Estimated by a model fitted to DFT

I4/mcm Ta2B(211) on Cmcm ZrSi2(001) | ML-estimated r2SCAN+rVV10 | work of separation: 3.87 J/m²
P-31c Ti3O(0001) on Fm-3m Au(111) | ML-estimated r2SCAN+rVV10 | work of separation: 4.67 J/m²
perovskite Ti3AlC(100)/delafossite PtCoO2(01-12) interface | ML-estimated r2SCAN+rVV10 | work of separation: 3.69 J/m²
cubic CdS(100)/rhombohedral LiCoO2(10-14) interface | ML-estimated r2SCAN+rVV10 | work of separation: 0.85 J/m²
P63/mmc Tc(10-10) on Im-3m Ta(110) | ML-estimated r2SCAN+rVV10 | work of separation: 5.52 J/m²
I4/mcm Cr5B3(001) on P63/m Nb3Te4(10-10) | ML-estimated r2SCAN+rVV10 | work of separation: 2.84 J/m²
Fm-3m NbN(100) on P4/nmm BiOCl(001) | ML-estimated r2SCAN+rVV10 (remark: this method failed a lab check: work of separation) | work of separation: 0.61 J/m²
rhombohedral Zr3O(10-11)/cubic Ar(100) interface | ML-estimated r2SCAN+rVV10 (remark: this method failed a lab check: work of separation) | work of separation: 0.15 J/m²
antifluorite Be2C(111)/rhombohedral B6As(0001) interface | ML-estimated r2SCAN+rVV10 | work of separation: 1.7 J/m²
hexagonal VB2(10-12)/tetragonal Ca4Sb2O(001) interface | ML-estimated r2SCAN+rVV10 (remark: this method failed a lab check: work of separation) | work of separation: 1.5 J/m²
Chevrel-phase Mo3Te4(10-11)/cubic Nb3Pt(100) interface | ML-estimated r2SCAN+rVV10 | work of separation: 2.55 J/m²
Ru(0001) on Al-ended Nb2AlC(0001) (211 MAX structure) | ML-estimated r2SCAN+rVV10 (remark: this method has passed no lab check, and failed one on pairs that react) | work of separation: 4.79 J/m²
P2/c YTaO4(010) on Pmn21 Ag3PSe4(010) | ML-estimated r2SCAN+rVV10 | work of separation: 0.46 J/m²
cubic LaRh2(111)/B2 PrMg(100) interface | ML-estimated r2SCAN+rVV10 | work of separation: 2.58 J/m²
rhombohedral PtTe(0001)/orthorhombic Pd2B(101) interface | ML-estimated r2SCAN+rVV10 | work of separation: 1.25 J/m²
Fdd2 Ag2O3(010) on Pnma SnSe(100) | ML-estimated r2SCAN+rVV10 | work of separation: 2.64 J/m²